Machine-learning estimates for possibly hypothetical materials:

* HfMoC2 [P63/mmc]: ML-r²SCAN predicted bandgap 0.00 eV
* Sn16TeS31 [R3m]: ML-r²SCAN B_0 36.0 GPa
* Cs2KTlBr6 [Fm-3m]: ML-r2SCAN+rVV10 electron effective mass 0.48 mₑ
* technetium in molybdenum at 900 K: ML-r²SCAN Gibbs free energy of grain boundary segregation -0.34 eV
* Y3AlTe6 [Cmc21]: ML-HSE predicted bandgap 1.62 eV
* L21 Ni2FeGa, paired Fe-on-Ga and Ga-on-Fe antisites, charge: 0: ML-r²SCAN formation energy of a pair of neighbouring anti-site defects 0.30 eV
* CuMg2AlSe4 [I-42m], sodium incorporated on the magnesium sublattice (Na_Mg), Δμ at the growth limit of lowest defect ΔH_f: ML-r2SCAN with HSE06 band edges (remark: further charges may be stable) defect formation energy at mid-gap 0.34 eV
* yttrium nitride (100)/hexagonal molybdenum disulfide (0001) interface: ML-r2SCAN+rVV10 (remark: this method failed a lab check) interfacial work of separation 0.63 J/m2